Cu<sub>20</sub>Fe<sub>2</sub>O<sub>13</sub> [C2]
functional: ML-hybrid DFT (HSE06)
electronic dielectric constant: 5.73

MnFeCl<sub>4</sub> [R-3m]
functional: ML-r2SCAN+U+rVV10 and HSE06
electronic dielectric constant: 3.27

GdMnFeBiSbO8 [P3]
functional: ML-hybrid DFT (HSE06)
electronic dielectric constant: 4.78

Zn<sub>8</sub>Fe<sub>8</sub>AsO<sub>8</sub>N<sub>7</sub> [P1]
functional: ML-DFT (r2SCAN)
clamped-ion permittivity ε<sub>∞</sub> computed with the r2SCAN functional: 8.1

In<sub>4</sub>SiNi<sub>2</sub>GeO<sub>12</sub> [Pna2<sub>1</sub>]
functional: ML-hybrid DFT (HSE06)
electronic dielectric constant: 3.87

K6HF5 [C2/m]
functional: ML-hybrid DFT (HSE06)
electronic dielectric constant: 1.95

Dy<sub>2</sub>Si<sub>2</sub>O<sub>7</sub> [Pnma]
functional: ML-hybrid DFT (HSE06)
electronic dielectric constant: 2.98

BaCa3Zr2Th2O12 [R3m]
functional: ML-DFT (r2SCAN)
clamped-ion permittivity ε<sub>∞</sub> computed with the r2SCAN functional: 4.16

YOBr [P4/nmm]
functional: ML-hybrid DFT (HSE06)
electronic dielectric constant: 3.88

WSeF<sub>2</sub> [C2/c]
functional: ML-r2SCAN+U and HSE06
electronic dielectric constant: 5.32

Cu2Mg3Cl8 [C2/m]
functional: ML-r2SCAN and r2SCAN+rVV10
electronic dielectric constant: 3.11

CeBi2O4Se [P4/mmm, no. 123]
functional: ML-r2SCANh
electronic dielectric constant: 8.6

LaGd<sub>7</sub>Ga<sub>8</sub>O<sub>24</sub> [F-43m]
functional: ML-hybrid DFT (HSE06)
electronic dielectric constant: 4.17

SrMg<sub>2</sub>AlP<sub>3</sub> [Pnnm]
functional: ML-DFT (r2SCAN)
clamped-ion permittivity ε<sub>∞</sub> computed with the r2SCAN functional: 7.29

WSeO6 [Amm2]
functional: ML-hybrid DFT (HSE06)
electronic dielectric constant: 4.12

PbMnSi<sub>2</sub>O<sub>6</sub> [C2/c]
functional: ML-r2SCAN+U and HSE06
electronic dielectric constant: 3.39